# ML estimates for materials that may not exist

| Formula | Symmetry | Functional | Predicted band gap [eV] |
|---|---|---|---|
| CaScO3 | P63mc | ML-GW (G0W0 from r2SCAN) | 3.97 |